According to ML-DFT-r2SCAN, Tl10Ni5Sn5Se18O12 (C2) has an enthalpy of formation of -0.69 eV atom⁻¹. At the ML model of a dielectric-dependent hybrid + spin-orbit coupling level, the lead hafnate/BiGa0.75In0.25O3 interface on SrHfO3(001) (remark: this method failed a lab check) shows a CBO (BiGa0.75In0.25O3 relative to PbHfO3) of -0.36 eV. According to ML-DFT-r2SCAN, MgAu10Sn2 (Fmmm) has an estimated bandgap energy of 0.00 eV. According to ML-r²SCAN+rVV10 with HSE06 band edges, monolayer hafnium diselenide on an osmium(0001) electrode (remark: this method failed a lab check) has an n-type SBH of 0.32 eV. According to ML-r²SCAN+D3, amorphous As13Te66S21 (remark: a learned potential made the glass) has an estimated band gap E_g excluding band-tail states of 1.01 eV. According to ML-DFT-r2SCAN, Mo2YCsO8 (P4/nnc) has a clamped-ion dielectric permittivity ε(∞) of 3.31. At the ML-DFT-r2SCAN level, the (201) Ir3LaBa4O12 surface (C2/m) (from the bulk band edges) shows an IP of 3.26 eV. According to ML-DFT-HSE06, AgGe3SbTe5 (P1) has an estimated bandgap energy of 0.58 eV.